Ag3Ru/hafnium oxide gate stack / ML-r2SCAN meta-GGA (remark: a learned potential made the glass) / unrelaxed work of adhesion: 0.60 J/m2
crystalline W3TaN4/hafnium silicate gate stack, interfacial oxygen 7 nm⁻² / ML-r2SCAN meta-GGA (remark: a learned potential made the glass) / unrelaxed work of adhesion: 2.51 J/m2
Ag3Tl/zirconia gate stack / ML-r2SCAN meta-GGA (remark: a learned potential made the glass) / unrelaxed work of adhesion: 0.39 J/m2
crystalline AgTa on amorphous HfO2 with 4.5 O/nm² between them / ML-r2SCAN meta-GGA (remark: a learned potential made the glass) / unrelaxed work of adhesion: 3.10 J/m2
Cd3Sn on amorphous HfO2 / ML-r2SCAN meta-GGA (remark: a learned potential made the glass) / unrelaxed work of adhesion: 0.54 J/m2
largely disordered Rh3Ca on amorphous HfO2 with 7 O/nm² between them / ML-r2SCAN meta-GGA (remark: a learned potential made the glass) / unrelaxed work of adhesion: 3.46 J/m2
crystalline TaTi/hafnium oxide gate stack, interfacial oxygen 2 nm⁻² / ML-r2SCAN meta-GGA (remark: a learned potential made the glass) / unrelaxed work of adhesion: 3.74 J/m2
largely disordered AuTi on amorphous HfO2 / ML-r2SCAN meta-GGA (remark: a learned potential made the glass) / unrelaxed work of adhesion: 3.29 J/m2
Bi3Ba/hafnium oxide gate stack / ML-r2SCAN meta-GGA (remark: a learned potential made the glass) / unrelaxed work of adhesion: 1.40 J/m2
Zn3Ni/alumina gate stack, interfacial oxygen 2 nm⁻² / ML-r2SCAN meta-GGA (remark: a learned potential made the glass) / unrelaxed work of adhesion: 1.76 J/m2
SbZr3/zirconia gate stack / ML-r2SCAN meta-GGA (remark: a learned potential made the glass) / unrelaxed work of adhesion: 2.98 J/m2
Mn3Ir/hafnium oxide gate stack / ML-r2SCAN meta-GGA (remark: a learned potential made the glass) / unrelaxed work of adhesion: 2.59 J/m2
Mn3Lu/hafnium oxide gate stack / ML-r2SCAN meta-GGA (remark: a learned potential made the glass) / unrelaxed work of adhesion: 3.45 J/m2
PtRe/hafnium oxide gate stack / ML-r2SCAN meta-GGA (remark: a learned potential made the glass) / unrelaxed work of adhesion: 1.94 J/m2
AlSi3/zirconia gate stack / ML-r2SCAN meta-GGA (remark: a learned potential made the glass) / unrelaxed work of adhesion: 2.39 J/m2
BiRu/alumina gate stack / ML-r2SCAN meta-GGA (remark: a learned potential made the glass) / unrelaxed work of adhesion: 0.12 J/m2
crystalline Ti3PbC4/alumina gate stack, interfacial oxygen 2 nm⁻² / ML-r2SCAN meta-GGA (remark: a learned potential made the glass) / unrelaxed work of adhesion: 2.67 J/m2
Zr3In/alumina gate stack, interfacial oxygen 7 nm⁻² / ML-r2SCAN meta-GGA (remark: a learned potential made the glass) / unrelaxed work of adhesion: 2.51 J/m2
Sr3Hf on amorphous SiO2 / ML-r2SCAN meta-GGA (remark: a learned potential made the glass) / unrelaxed work of adhesion: 3.10 J/m2
crystalline MnWC2/hafnium oxide gate stack / ML-r2SCAN meta-GGA (remark: a learned potential made the glass) / unrelaxed work of adhesion: 1.44 J/m2
Pt3V/zirconia gate stack / ML-r2SCAN meta-GGA (remark: a learned potential made the glass) / unrelaxed work of adhesion: 2.20 J/m2
Zr3Pt/hafnium silicate gate stack / ML-r2SCAN meta-GGA (remark: a learned potential made the glass) / unrelaxed work of adhesion: 2.66 J/m2
Mo3Ni/hafnium oxide gate stack / ML-r2SCAN meta-GGA (remark: a learned potential made the glass) / unrelaxed work of adhesion: 2.60 J/m2
crystalline MoWC2 on amorphous Al2O3 / ML-r2SCAN meta-GGA (remark: a learned potential made the glass) / unrelaxed work of adhesion: 0.96 J/m2